At the ML-r²SCAN level, SrTeMoO₆ [P312, trigonal] shows a predicted energy band gap of 1.45 eV.